Surrogate-model predictions for real and hypothetical materials (not calculations)

Ir(111) on Sr2TiO4(001) (K2NiF4 structure) by ML-r2SCAN+rVV10 with HSE06 band edges => n-type Schottky barrier height 1.28 eV
Rh (001) bonded to scheelite-structured PbWO$_4$ (101) by ML-r2SCAN+rVV10 with HSE06 band edges => n-type Schottky barrier height 2.18 eV
Na (110) bonded to wurtzite-structured ZnO (11$\bar{2}$0) by ML-r2SCAN+rVV10 with HSE06 band edges => n-type Schottky barrier height -0.41 eV
Pd (111) bonded to Si$_3$N$_4$ (10$\bar{1}$0) (α-silicon nitride type) by ML-r2SCAN+rVV10 with HSE06 band edges => n-type Schottky barrier height 4.43 eV
Al (001) bonded to andalusite-structured Al$_2$SiO$_5$ (101) by ML-r2SCAN+rVV10 with HSE06 band edges => n-type Schottky barrier height 2.31 eV
Ti (0001) bonded to rock salt-structured SrO (001) by ML-r2SCAN+rVV10 with HSE06 band edges => n-type Schottky barrier height 0.54 eV
In (101) bonded to Si$_3$N$_4$ (10$\bar{1}$0) (β-silicon nitride type) by ML-r2SCAN+rVV10 with HSE06 band edges => n-type Schottky barrier height 3.40 eV
V (110) bonded to rhombohedral trifluoride-structured AlF$_3$ (11$\bar{2}$0) by ML-r2SCAN+rVV10 with HSE06 band edges => n-type Schottky barrier height 3.35 eV